formula, space group, case, method, remark, ΔH_f (E_F = E_VBM + E_g/2) [eV]
AlVO4 (aluminum vanadate), P3121, "Ti replacing vanadium, at the defect's most favorable μ limit", ML-r²SCAN with HSE06 band edges, further charges may be stable, 1.81
Ga2Se3 (gallium(III) selenide), C2/m, "K replacing Ga, at the defect's most favorable μ limit", ML-r²SCAN with HSE06 band edges, further charges may be stable, 2.02